These calculated values have been blurred a little, so none is exact.

With exchange and correlation described by approximate DFT (r2SCAN), the impurity-vacancy binding energy (positive for attraction) for migration of the Pt_Mo–v_Mo pair in bcc Mo is about 0.6 eV.
System: interstitial copper diffusion in rutile GeO₂ (1+ charge state); functional: approximate hybrid DFT (HSE06); energy barrier for migration along [0 0 1]: 0.62 eV.
Result for Ag-doped Al at 450 K, approximate DFT (r2SCAN) level, solute segregation energy at the strongest trapping site: about -0.25 eV.
Within the approximate hybrid DFT (HSE06) approximation, the trap depth Ec − Et (+4/+3) for N_O-Y_Hf in monoclinic HfZrO₄ (Pc, ordered mixed crystal) (remark: the host may rearrange around N_O–Y_Hf(+4); N_O–Y_Hf(+4) may not be converged) takes the value about 4.13 eV.
For a system consisting of As_C-P_C in cubic diamond (C) (remark: As_C–P_C(0) has rearranged away from the named sites; the host may rearrange around As_C–P_C(0)), the approximate hybrid DFT (HSE06) association energy (neutral pair from neutral constituents, isolated defects minus complex) is about 1.7 eV.
Property: energy of the lowest-lying structure found with net charge -2 and pair distance 5.15 Å, referenced to the closest pair; system: N on O's site next to Sr on La's site in hexagonal La2O3 (P-3m1); approximate DFT (r2SCAN) value: -0.06 eV.
In the case of Ag_Zn-Na_Zn in zincblende ZnS (remark: the host may rearrange around Ag_Zn–Na_Zn(+1)), the trap level Et − Ev (+1/0) from approximate hybrid DFT (HSE06) is 0.28 eV.
Evaluating the energy at the Si site in the sixth atomic layer of Si₀.₂₅Ge₀.₇₅ relative to the main interface site for substitutional Sb on Ge or Si sites at the Ge/Si₀.₂₅Ge₀.₇₅(001) interface (1.59 x 10^14 cm^-2) (remark: the alloy is an ordered stand-in) with approximate DFT (r2SCAN) gives about 0.02 eV.
System: B_C-Fᵢ in 4H-SiC; functional: approximate hybrid DFT (HSE06); association energy (Fermi energy at mid-gap, isolated defects minus complex): 0.41 eV.
For reference, the approximate hybrid DFT (HSE06) dopant energy at the interface relative to that in bulk In₀.₅Al₀.₅P for B in place of Al, Ga or In at the interface of In0.5Al0.5P on In0.5Ga0.5P(001) (1.55×10¹⁴ per cm²) is 0.0 eV.
The value we adopt for the approximate DFT (r2SCAN) energy at the top of the highest solute-atom jump of migration of the Ti_In–v_In pair in bixbyite In₂O₃ (2- charge state) (remark: The lowest form's or the saddle's largest moves, in the smaller cell and then in HSE06, add up to over 0.8 Å, so HSE06's value is less sure) is 2.1 eV.
Estimated trap depth Ec − Et (0/-2) for F_O-Y_Zr in zircon (ZrSiO₄) (remark: the host may rearrange around F_O–Y_Zr(-2)) (approximate hybrid DFT (HSE06)): 0.60 eV.
